Calculated results with some random noise added

[approximate HSE06] Si, indium–carbon complex (In_Si–C_Si): binding energy of the complex ((C_Si–In_Si)¹⁻ from C_Si⁰ + In_Si¹⁻, energy cost of separating the pair) = 1.32 eV
[approximate HSE06] HfO₄Zr (Pc, monoclinic), yttrium–strontium complex (Y_Zr–Sr_Hf), ordered alloy: binding energy of the complex (EF at the CBM, energy cost of separating the pair) = -0.05 eV
[approximate HSE06] β-Si3N4 (P63/m), Hf on Si's site next to Si on N's site: binding energy of the complex ((Hf_Si–Si_N)¹⁻ from Hf_Si⁰ + Si_N¹⁻, energy cost of separating the pair) = -0.54 eV
[approximate HSE06] alpha-Al₂O₃, oxygen–yttrium complex (Oᵢ–Y_Al): E(0/1+) - E_VBM = 0.97 eV
[approximate HSE06] 4H-CSi, nitrogen–arsenic complex (Nᵢ–As_Si) (remark: N_i can rearrange into a lower defect): binding energy of the complex ((As_Si–Nᵢ)¹⁺ from As_Si¹⁺ + Nᵢ⁰, energy cost of separating the pair) = 0.06 eV
[approximate r2SCAN] C (Fd-3m), Ga migration by the interstitial mechanism, diamond-cubic, charge +1: migration barrier along [0 1 1] = 3.37 eV
[approximate HSE06] zinc-blende InP (F-43m), Ga on P's site: acceptor ionization energy (1-/0) = 0.45 eV
[approximate HSE06] garnet Al₅O₁₂Y₃, Mgᵢ diffusion, q = +2: energy barrier for three-dimensional migration = 0.78 eV
[approximate HSE06] monoclinic HfO₂ (P2₁/c, monoclinic), oxygen–hydrogen complex (Oᵢ–Hᵢ): binding energy of the complex ((Hᵢ–Oᵢ)²⁺ from Hᵢ¹⁺ + Oᵢ¹⁺, energy cost of separating the pair) = 0.06 eV
[approximate HSE06] HfO₄Si (I4₁/amd, tetragonal), phosphorus–fluorine complex (P_Si–F_O) (remark: some electrons of F_O–P_Si(-6) may be the host's own; F_O–P_Si(-6) may not be converged; the host may rearrange around F_O–P_Si(-6)): E(6-/4-) - E_VBM = 7.08 eV
[approximate HSE06] wurtzite ZnO (P63mc), S on O's site next to interstitial Zn: binding energy of the complex ((S_O–Znᵢ)²⁺ from S_O⁰ + Znᵢ²⁺, energy cost of separating the pair) = 0.17 eV
[approximate r2SCAN] AsGa, Niᵢ diffusion, q = 0: energy barrier for three-dimensional migration = 0.06 eV
[approximate HSE06] alpha-quartz O₂Si, germanium–germanium complex (Ge_Si–Ge_Si) (remark: Ge_Si–Ge_Si(-2) has rearranged away from the named sites; some electrons of Ge_Si–Ge_Si(-2) may be the host's own; the host may rearrange around Ge_Si–Ge_Si(-2)): binding energy of the complex ((Ge_Si–Ge_Si)²⁻ from Ge_Si¹⁻ + Ge_Si¹⁻, energy cost of separating the pair) = 0.28 eV
[approximate r2SCAN] zinc blende BN, Naᵢ diffusion, q = +1: energy barrier for three-dimensional migration = 1.63 eV
[approximate HSE06] ordered zinc blende GeSi, Bᵢ diffusion, q = -1: energy barrier for three-dimensional migration = 1.12 eV
[approximate HSE06] GaP, Snᵢ diffusion, q = +2: energy barrier for three-dimensional migration = 1.49 eV
[approximate r2SCAN] rutile GeO₂, Coᵢ diffusion, q = +3 (remark: At the highest saddle the closed shell isn't the lowest electronic state; If the spin changes on the way, to 4 unpaired electrons, the barrier in r2SCAN in the smaller cell could be as low as 1.75 eV; If the spin changes on the way, to 2 unpaired electrons, the barrier in r2SCAN could be as low as 1.59 eV; If the spin changes on the way, to 2 unpaired electrons, the barrier in HSE06 could be as low as 1.46 eV): migration barrier along [1 1̄ 0] = 2.76 eV
[approximate r2SCAN] CdTe, vacancy-mediated copper diffusion on the cadmium sublattice, q = -3 (remark: The guest and the vacancy have formal charges of one sign, so they may repel, and be kept together only by the definition): energy barrier for three-dimensional migration = 0.75 eV
[approximate HSE06] bixbyite O₃Y₂, vacancy-mediated zinc diffusion on the yttrium sublattice, q = -4 (remark: The guest and the vacancy have formal charges of one sign, so they may repel, and be kept together only by the definition): energy barrier for three-dimensional migration = 2.64 eV
[approximate HSE06] monoclinic Ga₂O₃, titanium–nitrogen complex (Ti_Ga–N_O): binding energy of the complex (neutral defects, energy cost of separating the pair) = 1.48 eV
[approximate HSE06] GaN, fluorine–beryllium complex (Fᵢ–Be_Ga) (remark: Be_Ga–F_i(+1) can rearrange into a lower defect; Be_Ga–F_i can rearrange into a lower defect; F_i can rearrange into a lower defect): binding energy of the complex ((Be_Ga–Fᵢ)¹⁺ from Be_Ga⁰ + Fᵢ¹⁺, energy cost of separating the pair) = 1.1 eV
[approximate HSE06] A-La₂O₃, hydrogen–hydrogen complex (Hᵢ–Hᵢ): binding energy of the complex ((Hᵢ–Hᵢ)⁰ from Hᵢ¹⁻ + Hᵢ¹⁺, energy cost of separating the pair) = 0.61 eV
[approximate HSE06] GaInO₄Zn (P2/m, monoclinic), fluorine–nitrogen complex (Fᵢ–N_O), ordered alloy (remark: N_O–F_i(+1) can rearrange into a lower defect; the host may rearrange around N_O–F_i(+1); N_O–F_i(0) can rearrange into a lower defect; the host may rearrange around N_O–F_i(0); N_O–F_i can rearrange into a lower defect): E(0/1+) - E_VBM = 2.05 eV
[approximate HSE06] monoclinic ZrO2 (P21/c), Cl on O's site next to La on Zr's site: E(0/2+) - E_VBM = 0.69 eV